Estimates for ideal, clean interfaces

a MnPd(110)/SnS(100) junction was studied in ML-estimated r²SCAN+rVV10 (remark: this method failed a lab check: work of separation), where its work of separation equals 1.29 J/m².
Within ML-estimated r²SCAN+rVV10, a NiSi(001)/Hf3AlN(021) junction is found to have a work of separation of 4.26 J/m².
a NdHg(110)/Gd2BiO2(001) junction was studied in ML-estimated r²SCAN+rVV10, where its work of separation equals 2.24 J/m².
Within ML-estimated r²SCAN+rVV10, Ti(0001)/baddeleyite-structured HfO2(001) (remark: this method failed a lab check: a work of adhesion's change between two substrates) is found to have a work of separation of 3.02 J/m².